ML-DFT (r2SCAN) gives a neutral vacancy on the O sublattice (VO) in Ru15CaO31 (No. 1) (at the O-rich extreme) a formation energy of 2.93 eV.
ML-DFT (r2SCAN) gives a neutral Nb vacancy in La3Nb5Si (Imma) (Nb-rich) a formation energy of 1.38 eV.